# Values estimated by a neural network (not calculations)

ML-r²SCAN shifted to the HSE06 gap run on LaNa2O3Tl (Pmmn) finished: refractive-index anisotropy at 589 nm = 0.120
ML-r²SCAN+rVV10 shifted to the HSE06 gap run on Ag3Se8SnY3 (R-3m) finished: refractive-index anisotropy at 589 nm = 0.216
ML-r²SCAN shifted to the HSE06 gap run on AuCs2RbSn4 (Pm) finished: refractive-index anisotropy at 589 nm = 1.41
ML-r²SCAN shifted to the HSE06 gap run on Na2Li2USe4 (C2/m) finished: refractive-index anisotropy at 589 nm = 0.210
ML-r²SCAN shifted to the HSE06 gap run on CrO8STi (P1) finished: refractive-index anisotropy at 589 nm = 0.141
ML-r²SCAN+rVV10 shifted to the HSE06 gap run on K2S4W (Pnma) finished: refractive-index anisotropy at 589 nm = 0.049
ML-r²SCAN+rVV10 shifted to the HSE06 gap run on Cd2Cl6Sr (P21/m) finished: refractive-index anisotropy at 589 nm = 0.028
ML-r²SCAN+rVV10 shifted to the HSE06 gap run on FrRb3Cl15F5 (C2/m) finished: refractive-index anisotropy at 589 nm = 0.59
ML-r²SCAN+U shifted to the HSE06 gap run on FeO8RbW2 (Pnma) finished: refractive-index anisotropy at 589 nm = 0.0241
ML-r²SCAN+U shifted to the HSE06 gap run on Fe18InO4Se18Zn (P-1) finished: refractive-index anisotropy at 589 nm = 0.65
ML-r²SCAN shifted to the HSE06 gap run on FeS3Y (Pnma) finished: refractive-index anisotropy at 589 nm = 0.57
ML-r²SCAN+rVV10 shifted to the HSE06 gap run on AcI2LaO2 (P4mm) finished: refractive-index anisotropy at 589 nm = 0.067
ML-r²SCAN shifted to the HSE06 gap run on Cs3FeHO9Re2 (P21) finished: refractive-index anisotropy at 589 nm = 0.053
ML-r²SCAN+rVV10 shifted to the HSE06 gap run on CaCuS3Sb (Pmn21) finished: refractive-index anisotropy at 589 nm = 0.40
ML-r²SCAN shifted to the HSE06 gap run on H6IrMgNa (R-3m) finished: refractive-index anisotropy at 589 nm = 0.080
ML-r²SCAN+U shifted to the HSE06 gap run on FrNiAsF6 (Imma) finished: refractive-index anisotropy at 589 nm = 0.040
ML-r²SCAN shifted to the HSE06 gap run on BiInSe3 (Pcca) finished: refractive-index anisotropy at 589 nm = 0.44
ML-r²SCAN+rVV10 shifted to the HSE06 gap run on In2Se15Zr3 (P21/c) finished: refractive-index anisotropy at 589 nm = 0.82
ML-r²SCAN+U shifted to the HSE06 gap run on PdZr(AsO4)2 (C2) finished: refractive-index anisotropy at 589 nm = 0.131
ML-r²SCAN shifted to the HSE06 gap run on K2CdCr2O8·2H2O (P-1) finished: refractive-index anisotropy at 589 nm = 0.067
ML-r²SCAN+U shifted to the HSE06 gap run on Cu9F34Hf3Tl4 (P21) finished: refractive-index anisotropy at 589 nm = 0.036
ML-r²SCAN shifted to the HSE06 gap run on CuMgScSe3 (P21/m) finished: refractive-index anisotropy at 589 nm = 0.28
ML-r²SCAN+rVV10 shifted to the HSE06 gap run on AtBiF2 (C2/m) finished: refractive-index anisotropy at 589 nm = 0.44
ML-r²SCAN+rVV10 shifted to the HSE06 gap run on AuCaS2 (Pm) finished: refractive-index anisotropy at 589 nm = 1.46